ML estimates (not calculations)

Task: estimate the ML-r2SCAN shifted to the HSE06 gap result for C1 F2 O2 Pb2 in C2/m.
Answer: birefringence at long wavelengths 0.19

Q: What does ML-r2SCAN+U shifted to the HSE06 gap give for F3 Ga1 O1 in P4$_1$?
A: The birefringence at long wavelengths is 0.03.

Q: What does ML-r2SCAN+rVV10 shifted to the HSE06 gap give for S6 Si2 Zr1 in C2/m?
A: The birefringence at long wavelengths is 0.27.

Task: estimate the ML-r2SCAN+rVV10 shifted to the HSE06 gap result for C$_{16}$H$_{15}$BrN$_2$ in P$\bar{1}$.
Answer: birefringence at long wavelengths 0.4

Task: estimate the ML-r2SCAN shifted to the HSE06 gap result for Ba2In2Ga5Sb5S11 in Pma2.
Answer: birefringence at long wavelengths 0.15

Task: estimate the ML-r2SCAN+U shifted to the HSE06 gap result for Be1 Ca1 Mo1 O6 V1 in I4/m.
Answer: birefringence at long wavelengths 0.22

Task: estimate the ML-r2SCAN shifted to the HSE06 gap result for Ba1 F6 Hg2 in P$\bar{3}$1m.
Answer: birefringence at long wavelengths 0.018

Q: What does ML-r2SCAN shifted to the HSE06 gap give for K2 O12 Te3 Zr1 in R$\bar{3}$m?
A: The birefringence at long wavelengths is 0.04.

Q: What does ML-r2SCAN shifted to the HSE06 gap give for Cr1 Na1 S4 Zr1 in P2/m?
A: The birefringence at long wavelengths is 0.5.

Task: estimate the ML-r2SCAN+rVV10 shifted to the HSE06 gap result for Br1 H2 La1 in R$\bar{3}$m.
Answer: birefringence at long wavelengths 0.09

Task: estimate the ML-r2SCAN shifted to the HSE06 gap result for Mn1 Rb6 S4 in P4$_2$/nmc.
Answer: birefringence at long wavelengths 0.008

Task: estimate the ML-r2SCAN shifted to the HSE06 gap result for Bi4 Lu3 O12 Y1 in P$\bar{4}$2m.
Answer: birefringence at long wavelengths 0.04

Q: What does ML-r2SCAN+rVV10 shifted to the HSE06 gap give for Ba2 Bi10 O17 in I$\bar{4}$m2?
A: The birefringence at long wavelengths is 0.03.

Q: What does ML-r2SCAN shifted to the HSE06 gap give for Ag2 Hf1 O6 W1 in R3?
A: The birefringence at long wavelengths is 0.03.

Task: estimate the ML-r2SCAN+rVV10 shifted to the HSE06 gap result for Li2Tl3I2Cl3 in P-1.
Answer: birefringence at long wavelengths 0.09

Task: estimate the ML-r2SCAN+U shifted to the HSE06 gap result for Ba1 O6 V1 W1 in C2.
Answer: birefringence at long wavelengths 0.18